Estimates, from a fitted model

For each compound: ML-estimated dielectric constant; ML-estimated bulk modulus K [gigapascals]
K2BBr5 | 5.9 11.1
Bi2Ru3O9 | 30.4 174
TbNa9Te6 | 9.3 23.8
Si3Bi2O9 | 9.0 56
Ca3LaTa3O12 | 31.0 134
F | 2.82 4.01
CuI2 | 7.9 17.6
Ca0.3Sr0.7MnO3 | 39.5 159